Values estimated by a neural network.

When Cr2 Ga4 Lu1 (I4/mmm) is calculated with ML-DFT (r2SCAN), the ratio of bulk modulus to shear modulus is 1.39.
We ran ML-r²SCAN+U+rVV10 on ZnSb2F12 (P-1) and found that its ratio of bulk modulus to shear modulus is 1.45.
When Si3Tc9Ag2Au (I4/mmm) is calculated with ML-DFT (r2SCAN), the ratio of bulk modulus to shear modulus is 2.35.
We ran ML-DFT (r2SCAN) on As4 Mg1 O16 Sr1 Ti2 (Cmm2) and found that its ratio of bulk modulus to shear modulus is 1.79.
When YNi3Zn9 (C2/m) is calculated with ML-DFT (r2SCAN), the ratio of bulk modulus to shear modulus is 2.35.
When Ni1 Sr1 Yb1 (P-62m) is calculated with ML-DFT (r2SCAN), the ratio of bulk modulus to shear modulus is 2.03.
We ran ML-DFT (r2SCAN) on O7 Sc2 Si2 (Pnma) and found that its ratio of bulk modulus to shear modulus is 1.98.
We ran ML-DFT (r2SCAN) on Ba1 P2 Si1 (R-3m) and found that its ratio of bulk modulus to shear modulus is 2.18.
When Ca1 Pd3 Sb4 Y2 (P-4m2) is calculated with ML-r²SCAN+rVV10, the ratio of bulk modulus to shear modulus is 4.07.
When Ni12 Si1 Sn3 (P4/mmm) is calculated with ML-DFT (r2SCAN), the ratio of bulk modulus to shear modulus is 2.15.
We ran ML-DFT (r2SCAN) on B1 La3 Mg1 (Fmmm) and found that its ratio of bulk modulus to shear modulus is 2.09.
When Ca3 La1 Si8 (P-4m2) is calculated with ML-DFT (r2SCAN), the ratio of bulk modulus to shear modulus is 1.51.